Estimates, from a fitted model

For each compound: ML-estimated static relative permittivity; ML-estimated bulk modulus [GPa]; ML-estimated mean atomic volume [Å^3]; ML-estimated characteristic Debye temperature [K]; ML-estimated Young modulus [GPa]
Na<sub>0.02</sub>Rb<sub>0.98</sub>Br = 4.83, 14, 40.5, 136, 16.6
CdSrP<sub>2</sub>O<sub>7</sub> = 8.6, 70, 12.90, 398, 92
CsSmW<sub>2</sub>O<sub>8</sub> = 13.1, 100, 14.54, 294, 99
Nb<sub>2</sub>La<sub>2</sub>SrO<sub>9</sub> = 41.9, 110, 14.08, 412, 153
Li3Sc0.96Fe0.04As2O8 = 9.3, 90, 11.32, 527, 112
CoNb<sub>2</sub>ZrO<sub>8</sub> = 24.6, 170, 11.59, 496, 191
Cr<sub>2</sub>NaPrO<sub>8</sub> = 9.9, 68, 14.22, 347, 66
Ba<sub>1.97</sub>Sr<sub>0.03</sub>PrNbCe<sub>0.018</sub>O<sub>6.036</sub> = 45.3, 130, 15.79, 359, 140